Estimates for ideal, clean interfaces

We ran estimated r²SCAN+rVV10 on I-42d MgGeP2(100) on I-42d MgSiAs2(100) and found that its work of separation is 2.32 J/m².